Estimates, from a fitted model

ML-estimated polycrystalline bulk modulus [GPa]
BiS 40
Gd₇V₉O₂₄ 170
Rb₀.₄Na₀.₆LiMoO₄ 35
Cd₁₀P₆H₂O₂₆ 90
Na2VGeO5 77
CaCd₇Pd₁₂ 130
Co₉Si₄ 220
Cs₂MnH₉ 13
FCoNi 140
Tm₂Cu₂S₅ 74
SrFe₂Ga₉ 80
La₁.₃₅Ba₀.₆₅NiO₄ [I4/mmm, #139] 120
P₄H₄BrNO₆ 18
DyMgVS₅ 68
CeBi₂.₀₃Pd₀.₃₂Ni₀.₄₈ 71
Al₂IF·H₂O 20
ZrVCo 140
RbI3 6.3
Ti₄Co₁.₂Zn₀.₈O 180
B₀.₁₈C₀.₈₂N₀.₆₇ 31
Mg₀.₉₉Sc₀.₀₁O₂H₂ 41
Tl4S6 24
AgK₃GeO₄ 39
LaMn0.91Ga0.09O3 140